Surrogate-model predictions

formula  symmetry  case  functional  result
HfO2  Pca21  C on Hf's site next to P on Hf's site  estimated DFT-HSE06  pair binding energy (Fermi level at the host's own trapped hole's level, energy cost of separating the pair) 1.02 eV
θ-Al2O3  -  F–Cl complex (F_i–Cl_i)  ML-DFT-HSE06  pair binding energy (Cl_i^{+} + F_i^{-} → (Cl_i–F_i)^{0}, energy cost of separating the pair) 1.48 eV
cubic C  #227  Ag–vacancy pair (v_C–Ag_C)  surrogate DFT-HSE06  pair binding energy (Ag_C^{0} + v_C^{0} → (Ag_C–v_C)^{0}, energy cost of separating the pair) 9.26 eV
3C-SiC  #216  Ru–Be complex (Ru_Si–Be_Si)  surrogate DFT-HSE06  pair binding energy (Be_Si^{2-} + Ru_Si^{+} → (Be_Si–Ru_Si)^{-}, energy cost of separating the pair) 1.21 eV
diamond cubic Si  Fd-3m  Ag on Si's site next to Al on Si's site  estimated DFT-HSE06  pair binding energy (Ag_Si^{+} + Al_Si^{-} → (Ag_Si–Al_Si)^{0}, energy cost of separating the pair) 1.21 eV
bixbyite In2O3  -  O–S complex (O_i–S_O)  estimated DFT-HSE06  pair binding energy (S_O^{4+} + O_i^{+} → (S_O–O_i)^{5+}, energy cost of separating the pair) 2.06 eV
monoclinic ZrHfO4  #7  O–vacancy complex (O_i–v_Zr), an ordered alloy  ML-predicted DFT-HSE06  pair binding energy (v_Zr^{2-} + O_i^{0} → (v_Zr–O_i)^{2-}, energy cost of separating the pair) 1.98 eV
w-AlN  -  Se–As complex (Se_N–As_N)  ML-predicted DFT-HSE06  pair binding energy (E_F at the CBM, energy cost of separating the pair) 0.18 eV
beta-Ga2O3  -  Ga–Co complex (Ga_i–Co_i)  estimated DFT-HSE06  pair binding energy (Co_i^{+} + Ga_i^{+} → (Co_i–Ga_i)^{2+}, energy cost of separating the pair) -0.07 eV
sinoite (Si2N2O)  -  F–Ge complex (F_i–Ge_Si)  ML-DFT-HSE06  pair binding energy (neutral pair from neutral constituents, energy cost of separating the pair) 0.26 eV
zinc-blende SiGe  -  O–Be complex (O_Ge–Be_Ge), an ordered alloy  ML-estimated DFT-HSE06  pair binding energy (Be_Ge^{2-} + O_Ge^{0} → (Be_Ge–O_Ge)^{2-}, energy cost of separating the pair) 0.33 eV
hexagonal GaN  -  N–Mo complex (N_i–Mo_Ga)  estimated DFT-HSE06  pair binding energy (E_F at midgap, energy cost of separating the pair) 1.22 eV